# Estimates from a network trained on simulations for known or invented materials (not calculations)

Calculations on amorphous Si91Na9 oxide with ML-r²SCAN+rVV10 (remark: a learned potential made the glass) yield a mean bond distance of 1.71 Å. Calculations on melt-quenched amorphous germanium-silicon-antimony-tellurium (14 at.% Ge, 17 at.% Si, 28 at.% Sb and 41 at.% Te) with ML-r²SCAN+rVV10 (remark: a learned potential made the glass) yield a mean bond distance of 2.68 Å. Calculations on amorphous In42Ge22Sb36 with ML-r²SCAN+rVV10 (remark: a learned potential made the glass) yield a mean bond distance of 2.84 Å. With ML-r²SCAN+rVV10, we obtain for amorphous Si73Al16Au7La4 oxide (remark: a learned potential made the glass) a mean bond distance of 1.74 Å. Calculations on amorphous iron-silicon-phosphorus (80 at.% Fe, 7 at.% Si and 13 at.% P) with ML-DFT-r2SCAN (remark: a learned potential made the glass) yield a mean bond distance of 2.57 Å. With ML-r²SCAN+rVV10, we obtain for melt-quenched amorphous Al-Y-P-O (cation ratio Al:Y:P = 55:31:14) (remark: a learned potential made the glass) a mean bond distance of 1.98 Å. Calculations on melt-quenched amorphous Al-Ta-O (cation ratio Al:Ta = 56:44) with ML-r²SCAN+rVV10 (remark: a learned potential made the glass) yield a mean bond distance of 1.88 Å. Calculations on melt-quenched amorphous zirconium-molybdenum-zinc-nitrogen (72 at.% Zr, 11 at.% Mo, 4 at.% Zn and 13 at.% N) with ML-DFT-r2SCAN (remark: a learned potential made the glass) yield a mean bond distance of 3.05 Å. With ML-r²SCAN+rVV10, we obtain for amorphous In13S71Se16 (remark: a learned potential made the glass) a mean bond distance of 2.34 Å. With ML-r²SCAN+rVV10, we obtain for amorphous Ge14As10Se76 (remark: a learned potential made the glass) a mean bond distance of 2.38 Å. Calculations on melt-quenched amorphous Si-La-O (cation ratio Si:La = 55:45) with ML-r²SCAN+rVV10 (remark: a learned potential made the glass) yield a mean bond distance of 2.16 Å. Calculations on melt-quenched amorphous Si$_{23.2}$Zr$_{12.2}$Al$_{2.7}$O$_{36.6}$N$_{25.4}$ with ML-r²SCAN+rVV10 (remark: a learned potential made the glass) yield a mean bond distance of 1.89 Å. Calculations on amorphous Ge23Sb25Te52 with ML-r²SCAN+rVV10 (remark: a learned potential made the glass) yield a mean bond distance of 2.81 Å. Calculations on melt-quenched amorphous germanium-arsenic-tellurium-selenium (27 at.% Ge, 22 at.% As, 14 at.% Te and 37 at.% Se) with ML-r²SCAN+rVV10 (remark: a learned potential made the glass) yield a mean bond distance of 2.47 Å. With ML-r²SCAN+rVV10, we obtain for melt-quenched amorphous germanium-tellurium-selenium (24 at.% Ge, 60 at.% Te and 16 at.% Se) (remark: a learned potential made the glass) a mean bond distance of 2.62 Å. With ML-r²SCAN+rVV10, we obtain for melt-quenched amorphous In-W-Si-Zn-O (cation ratio In:W:Si:Zn = 31:29:30:10) (remark: a learned potential made the glass) a mean bond distance of 1.91 Å. Calculations on melt-quenched amorphous In-Hf-Ga-O (cation ratio In:Hf:Ga = 61:24:15) with ML-r²SCAN+rVV10 (remark: a learned potential made the glass) yield a mean bond distance of 2.11 Å. Calculations on melt-quenched amorphous Si$_{30.2}$Al$_{8.1}$La$_2$O$_{28.1}$N$_{31.6}$ with ML-r²SCAN+rVV10 (remark: a learned potential made the glass) yield a mean bond distance of 1.81 Å. With ML-DFT-r2SCAN, we obtain for amorphous cobalt-yttrium-iron-boron (37 at.% Co, 14 at.% Y, 10 at.% Fe and 39 at.% B) (remark: a learned potential made the glass) a mean bond distance of 2.46 Å. Calculations on amorphous Hf59Si21Zr20 oxynitride with 41% N with ML-r²SCAN+rVV10 (remark: a learned potential made the glass) yield a mean bond distance of 2.07 Å. Calculations on melt-quenched amorphous Si$_{37.6}$Y$_{2.4}$O$_{22.2}$N$_{37.8}$ with ML-r²SCAN+rVV10 (remark: a learned potential made the glass) yield a mean bond distance of 1.77 Å. Calculations on amorphous Si76B13Al8Y3 oxide with ML-r²SCAN+rVV10 (remark: a learned potential made the glass) yield a mean bond distance of 1.63 Å. With ML-DFT-r2SCAN, we obtain for amorphous Ni51Mo16Ta33 (remark: a learned potential made the glass) a mean bond distance of 2.70 Å. With ML-r²SCAN+rVV10, we obtain for melt-quenched amorphous SiC$_{2.571}$ (mass density 2.342 g cm⁻³) (remark: a learned potential made the glass) a mean bond distance of 1.74 Å. Calculations on amorphous calcium-copper-titanium (65 at.% Ca, 24 at.% Cu and 11 at.% Ti) with ML-DFT-r2SCAN (remark: a learned potential made the glass) yield a mean bond distance of 3.50 Å. Calculations on melt-quenched amorphous silver-gallium-selenium (14 at.% Ag, 11 at.% Ga and 75 at.% Se) with ML-r²SCAN+rVV10 (remark: a learned potential made the glass) yield a mean bond distance of 2.52 Å. Calculations on amorphous Ta38Fe33Al29 oxynitride with 25% N with ML-r²SCAN+rVV10 (remark: a learned potential made the glass) yield a mean bond distance of 1.98 Å. Calculations on melt-quenched amorphous gallium-tellurium-selenium (32 at.% Ga, 50 at.% Te and 18 at.% Se) with ML-r²SCAN+rVV10 (remark: a learned potential made the glass) yield a mean bond distance of 2.62 Å. Calculations on amorphous Co87Ba13 with ML-DFT-r2SCAN (remark: a learned potential made the glass) yield a mean bond distance of 2.74 Å. With ML-r²SCAN+rVV10, we obtain for amorphous Sb14Ge4S67Se15 (remark: a learned potential made the glass) a mean bond distance of 2.30 Å. With ML-r²SCAN+rVV10, we obtain for melt-quenched amorphous arsenic-selenium-sulfur (5 at.% As, 6 at.% Se and 89 at.% S) (remark: a learned potential made the glass) a mean bond distance of 2.11 Å. Calculations on amorphous cobalt-phosphorus (73 at.% Co and 27 at.% P) with ML-DFT-r2SCAN (remark: a learned potential made the glass) yield a mean bond distance of 2.46 Å.